Estimated by a model fitted to DFT

1. monoclinic HfO2 [P2_1/c], Li–Cu complex (Li_i–Cu_i): ML-estimated DFT-HSE06 (remark: shallow levels aren't counted) E(2+/0) - E_VBM 4.52 eV